Surrogate-model predictions

1. β-Si3N4, nearest-neighbour configuration of the Lu_Si substitutional defect and one Br atom in place of a host N atom: estimated HSE06 (remark: shallow levels aren't counted) charge transition level (-1/-3) below the conduction band minimum 0.13 eV
2. diamond cubic Si (Fd-3m), interstitial Mn next to interstitial vanadium (V, which isn't a vacancy): ML-predicted HSE06 hybrid DFT (remark: shallow levels aren't counted) trap depth Ec − Et (+/0) 0.35 eV
3. 4H-SiC, Si-on-C substitution paired with substitutional Mg on the Si site at nearest-neighbour distance: estimated HSE06 (remark: shallow levels aren't counted) -1/-2 thermodynamic level below the CBM 0.97 eV
4. monoclinic Ga2O3, nearest-neighbor pair of Mo at a Ga site and substitutional Fe on the Ga sublattice: ML-predicted HSE06 (remark: shallow levels aren't counted) transition level below conduction band (+2/+1) 2.04 eV